Estimates for ideal, clean interfaces

| Crystal | Functional | Work of separation [J/m²] |
|---|---|---|
| hexagonal Tm(10-11) with a cubic Th(111) overlayer | ML-predicted r2SCAN+rVV10 | 2.29 |